Crystal  Space group  System  Functional  Remark  Result
BaCu8Ni3O12  Immm  -  ML-r²SCAN  -  estimated band gap E_g 0.21 eV
InAs0.625P0.375/In0.375Ga0.625As on GaAs(001)  -  -  ML-HSE06 + SOC  this method failed a lab check  valence band lineup (InAs0.625P0.375 measured from In0.375Ga0.625As) -0.01 eV
CaAg2NiF6  Pmmn  -  ML-HSE  -  estimated band gap E_g 3.74 eV
orthorhombic Ca2Si5N8  Pmn2_1  -  ML-r2SCAN+rVV10  -  G 94 GPa
orthorhombic MgGa2O4  Cmcm  Ga_Mg  ML-HSE  further charges may be stable  transition level ε(+/0) measured from the VBM 4.64 eV
hexagonal YCo2Ga  P6_3/mmc  -  ML-r²SCAN  -  bulk modulus 101 GPa
rhombohedral CaZn8As6  R-3  -  ML-r²SCAN  -  heat of formation -0.39 eV per atom
(0001) rhombohedral SrHf4Se8 surface  R-3m  -  ML-r²SCAN  -  WF 2.06 eV
TiRh gate electrode on a-Al2O3  -  -  ML-r²SCAN  a learned potential made the glass; this method failed a lab check  effective work function (EWF) 4.01 eV
a-YO1.29N0.14/single-layer MoS2  -  -  ML-r2SCAN with hybrid band edges  a learned potential made the glass; this method failed a lab check  conduction band offset (Y1O1.29N0.14 relative to MoS2) 3.05 eV
a-Si0.71Ti0.17B0.06Ca0.06O1.91  -  -  ML-r2SCAN+rVV10  a learned potential made the glass  density (d) 2.43 g cm⁻³
LiCo2CuF13  P321  -  ML-r2SCAN+U  -  G 20.2 GPa
a-Si0.77Sr0.19La0.04O1.79  -  -  ML-r²SCAN  a learned potential made the glass  formation energy per atom (ΔE_f) -3.03 eV per atom
Fm-3m CoSi2(110) on P-3m1 CaMg2As2(10-11), fit 2  -  -  ML-r2SCAN+rVV10  this method failed a lab check  ideal work of separation 1.01 J/m²
SbO(O2)  Ima2  -  ML-r²SCAN  -  heat of formation -1.04 eV per atom
monoclinic LaNbO4 (010) on orthorhombic SrH2 (100)  -  -  ML-r2SCAN+rVV10 with HSE06 band edges  -  valence band lineup (LaNbO4 measured from SrH2) -2.09 eV
bilayer TiNbSe4  -  -  ML-r2SCAN+rVV10  this method failed a lab check  W_sep 0.356 J/m²
monoclinic Al7BN8  Cm  N_Al  ML-HSE  further charges may be stable  transition level ε(+/0) measured from the VBM 2.47 eV
hexagonal LiMo2N3  P6_322  Li_i, in the growth that favours it most  ML-r2SCAN with HSE06 band edges  further charges may be stable  formation energy with the Fermi level at midgap 3.06 eV
β-Al0.25In0.5Ga1.25O3/β-Ga2O3 interface, coherently strained to (−201)-oriented β-Ga2O3  -  -  an ML model of a dielectric-dependent hybrid + SOC  this method failed a lab check  conduction band lineup (β-Ga2O3 measured from β-Al0.25In0.5Ga1.25O3) 0.04 eV
Y2Fe3Si  P2/m  (011) surface  ML-r²SCAN  -  O adsorption energy (r2SCAN) -2.79 eV
a-La0.54W0.34Si0.12O2.07  -  -  ML-r2SCAN+rVV10  a learned potential made the glass  formation energy per atom (E_form) -3.14 eV per atom
rhombohedral La8Se3  R-3m  -  ML-r2SCAN+D4  -  G 17.6 GPa
Si (100)–HfPd3 interface  -  -  ML-r²SCAN  -  interfacial energy 0.88 J/m²
orthorhombic BeGeO3  Pmmn  -  ML-r²SCAN  -  bulk modulus 130 GPa
cubic CoAl (100)/cubic PbTe (100)  -  -  ML-r2SCAN+rVV10  this method failed a lab check  ideal work of separation 2.79 J/m²
monoclinic CaBe2Al2N4  Cm  -  ML-r2SCANh  without LO-TO splitting  highest Γ-point phonon frequency 928 cm⁻¹
bcc Cr (110) on top of orthorhombic In4Se3 (010)  -  -  ML-r2SCAN+rVV10 with HSE06 band edges  this method failed a lab check  φ_Bn 0.13 eV
(10-12) hexagonal MoAl2Si surface  P6_3/mmc  -  ML-RPBE  -  adsorption energy of atomic oxygen at the GGA-RPBE level -1.46 eV
cubic Nb3Ge (100)/cubic BaSnO3 (100)  -  -  ML-r2SCAN+rVV10  this method failed a lab check  ideal work of separation 3.36 J/m²
TiN (100) contact to single-layer MoSi2N4  -  -  ML-r2SCAN+rVV10  -  work of adhesion W_adh for rigid separation 0.53 J/m²
orthorhombic Li4Ag2SbP  Amm2  -  ML-r2SCAN+rVV10  -  m_h* 0.282 m_e